## AlAs1−xSbx (x = 0.9375)–Hg0.0625Zn0.8125Cd0.125Te heterointerface on a (001) InAs substrate
ML-HSE06+SOC results
remark: this method failed a lab check
conduction band offset of Hg0.0625Zn0.8125Cd0.125Te with respect to AlAs0.0625Sb0.9375: -0.1 eV

## In0.3125Ga0.6875As0.75P0.25–InxAl1−xAs (x = 0.125) heterointerface on a (110) InP substrate
ML-HSE06+SOC results
remark: this method failed a lab check
conduction band offset of In0.125Al0.875As with respect to In0.3125Ga0.6875As0.75P0.25: 0.8 eV

## In0.3125Ga0.6875As0.3125Sb0.6875–Al0.25Ga0.75As0.25Sb0.75 heterointerface on a (001) GaSb substrate
ML-HSE06+SOC results
remark: this method failed a lab check
conduction band offset of Al0.25Ga0.75As0.25Sb0.75 with respect to In0.3125Ga0.6875As0.3125Sb0.6875: 0.3 eV

## Sn–In0.0625Al0.625Ga0.3125As0.9375Sb0.0625 heterointerface on a (001) Si substrate
ML-HSE06+SOC results
remark: this method failed a lab check
conduction band offset of In0.0625Al0.625Ga0.3125As0.9375Sb0.0625 with respect to Sn: 0.1 eV

## In0.5625Al0.375Ga0.0625As–In0.25Al0.75As0.1875Sb0.8125 heterointerface on a (001) GaP0.0625Sb0.9375 substrate
ML-HSE06+SOC results
remark: this method failed a lab check
conduction band offset of In0.25Al0.75As0.1875Sb0.8125 with respect to In0.5625Al0.375Ga0.0625As: 0.9 eV

## InxGa1−xSb (x = 0.625)–In0.3125Al0.6875As0.5Sb0.5 heterointerface on a (001) In0.25Al0.75Sb substrate
ML-HSE06+SOC results
remark: this method failed a lab check
conduction band offset of In0.3125Al0.6875As0.5Sb0.5 with respect to In0.625Ga0.375Sb: 0.4 eV

## ZnO–AlxGa1−xN (x = 0.9375) heterointerface on a (10−10) GaN substrate
ML-HSE06+SOC results
remark: this method failed a lab check
conduction band offset of Al0.9375Ga0.0625N with respect to ZnO: 1.4 eV

## InxAl1−xP (x = 0.3125)–Zn0.6875Cd0.3125S0.625Se0.375 heterointerface on a (001) GaAs substrate
ML-HSE06+SOC results
remark: this method failed a lab check
conduction band offset of Zn0.6875Cd0.3125S0.625Se0.375 with respect to In0.3125Al0.6875P: -0.2 eV

## Si0.21875Ge0.65625Sn0.125–Si1−xGex (x = 0.75) heterointerface on a (110) Si0.75Ge0.25 substrate
ML-HSE06+SOC results
remark: this method failed a lab check
conduction band offset of Si0.25Ge0.75 with respect to Si0.21875Ge0.65625Sn0.125: 0.2 eV

## GaAs0.5625Sb0.4375/In0.25Al0.75As on In0.25Al0.75As(001)
ML-HSE06+SOC results
remark: this method failed a lab check
conduction band offset of In0.25Al0.75As with respect to GaAs0.5625Sb0.4375: 0.2 eV

## AlxGa1−xAs (x = 0.0625)–InxGa1−xP (x = 0.9375) heterointerface on a (001) InP substrate
ML-HSE06+SOC results
remark: this method failed a lab check
conduction band offset of In0.9375Ga0.0625P with respect to Al0.0625Ga0.9375As: 0.0 eV

## AlP1−xSbx (x = 0.5)–AlAs1−xSbx (x = 0.9375) heterointerface on a (110) GaSb substrate
ML-HSE06+SOC results
remark: this method failed a lab check
conduction band offset of AlAs0.0625Sb0.9375 with respect to AlP0.5Sb0.5: 0.6 eV

## In0.875Al0.125As0.5625P0.4375/Al0.125Ga0.875As0.1875Sb0.8125 on GaSb(001)
ML-HSE06+SOC results
remark: this method failed a lab check
conduction band offset of Al0.125Ga0.875As0.1875Sb0.8125 with respect to In0.875Al0.125As0.5625P0.4375: 0.4 eV

## AlxGa1−xN (x = 0.125)–MgxZn1−xO (x = 0.3125) heterointerface on a (10−10) ZnO substrate
ML-HSE06+SOC results
remark: this method failed a lab check
conduction band offset of Mg0.3125Zn0.6875O with respect to Al0.125Ga0.875N: 0.0 eV

## InxGa1−xP (x = 0.5625)–AlAs1−xPx (x = 0.1875) heterointerface on a (001) GaAs substrate
ML-HSE06+SOC results
remark: this method failed a lab check
conduction band offset of AlAs0.8125P0.1875 with respect to In0.5625Ga0.4375P: -0.1 eV

## AlxGa1−xN (x = 0.25)–InxGa1−xN (x = 0.0625) heterointerface on a (0001) AlN substrate
ML-HSE06+SOC results
remark: this method failed a lab check
conduction band offset of In0.0625Ga0.9375N with respect to Al0.25Ga0.75N: -0.5 eV

## In0.125Al0.875P0.3125Sb0.6875–In0.75Al0.0625Ga0.1875As0.375Sb0.625 heterointerface on a (001) In0.625Ga0.375As0.5625Sb0.4375 substrate
ML-HSE06+SOC results
remark: this method failed a lab check
conduction band offset of In0.75Al0.0625Ga0.1875As0.375Sb0.625 with respect to In0.125Al0.875P0.3125Sb0.6875: -0.6 eV

## Hg0.6875Zn0.1875Cd0.125S0.1875Te0.8125–CdS1−xTex (x = 0.875) heterointerface on a (001) ZnTe substrate
ML-HSE06+SOC results
remark: this method failed a lab check
conduction band offset of CdS0.125Te0.875 with respect to Hg0.6875Zn0.1875Cd0.125S0.1875Te0.8125: 0.7 eV

## InxGa1−xN (x = 0.125)–AlxGa1−xN (x = 0.5625) heterointerface on a (10−10) Cd0.25Zn0.75O substrate
ML-HSE06+SOC results
remark: this method failed a lab check
conduction band offset of Al0.5625Ga0.4375N with respect to In0.125Ga0.875N: 0.8 eV

## Hg0.5Zn0.375Mg0.125S–InxAl1−xAs (x = 0.4375) heterointerface on a (001) GaAs substrate
ML-HSE06+SOC results
remark: this method failed a lab check
conduction band offset of In0.4375Al0.5625As with respect to Hg0.5Zn0.375Mg0.125S: 1.0 eV

## ZnS1−xTex (x = 0.625)–InP heterointerface on a (001) InP substrate
ML-HSE06+SOC results
remark: this method failed a lab check
conduction band offset of InP with respect to ZnS0.375Te0.625: -0.6 eV

## In0.375Al0.625As0.4375Sb0.5625/InAs on GaSb(110)
ML-HSE06+SOC results
remark: this method failed a lab check
conduction band offset of InAs with respect to In0.375Al0.625As0.4375Sb0.5625: -1.1 eV

## CdxMg1−xSe (x = 0.375)–MgS1−xSex (x = 0.4375) heterointerface on a (110) GaAs substrate
ML-HSE06+SOC results
remark: this method failed a lab check
conduction band offset of MgS0.5625Se0.4375 with respect to Cd0.375Mg0.625Se: 0.6 eV

## InxGa1−xAs (x = 0.6875)–InxAl1−xAs (x = 0.9375) heterointerface on a (001) InP substrate
ML-HSE06+SOC results
remark: this method failed a lab check
conduction band offset of In0.9375Al0.0625As with respect to In0.6875Ga0.3125As: 0.0 eV

## In0.0625Al0.625Ga0.3125P–ZnxCd1−xS (x = 0.5625) heterointerface on a (110) Zn0.8125Cd0.1875S substrate
ML-HSE06+SOC results
remark: this method failed a lab check
conduction band offset of Zn0.5625Cd0.4375S with respect to In0.0625Al0.625Ga0.3125P: -0.2 eV

## GaSb–In0.75Ga0.25As0.625Sb0.375 heterointerface on a (001) InAs substrate
ML-HSE06+SOC results
remark: this method failed a lab check
conduction band offset of In0.75Ga0.25As0.625Sb0.375 with respect to GaSb: -0.7 eV

## In0.1875Al0.125Ga0.6875As–Ge heterointerface on a (110) GaAs substrate
ML-HSE06+SOC results
remark: this method failed a lab check
conduction band offset of Ge with respect to In0.1875Al0.125Ga0.6875As: 0.0 eV

## MgSe1−xTex (x = 0.75)–HgxZn1−xTe (x = 0.25) heterointerface on a (001) CdTe substrate
ML-HSE06+SOC results
remark: this method failed a lab check
conduction band offset of Hg0.25Zn0.75Te with respect to MgSe0.25Te0.75: -0.8 eV

## Si0.8125Ge0.1875/In0.5Ga0.5P on GaAs(110)
ML-HSE06+SOC results
remark: this method failed a lab check
conduction band offset of In0.5Ga0.5P with respect to Si0.8125Ge0.1875: 0.5 eV

## InxAl1−xAs (x = 0.3125)–InxGa1−xAs (x = 0.5625) heterointerface on a (001) Al0.125Ga0.875P substrate
ML-HSE06+SOC results
remark: this method failed a lab check
conduction band offset of In0.5625Ga0.4375As with respect to In0.3125Al0.6875As: -0.2 eV

## Si1−xGex (x = 0.28125)–Si1−xGex (x = 0.1875) heterointerface on a (001) Ge substrate
ML-HSE06+SOC results
remark: this method failed a lab check
conduction band offset of Si0.8125Ge0.1875 with respect to Si0.71875Ge0.28125: -0.1 eV

## Al0.625Ga0.375As0.625P0.375–GaAs1−xPx (x = 0.6875) heterointerface on a (001) Al0.375Ga0.625P substrate
ML-HSE06+SOC results
remark: this method failed a lab check
conduction band offset of GaAs0.3125P0.6875 with respect to Al0.625Ga0.375As0.625P0.375: 0.4 eV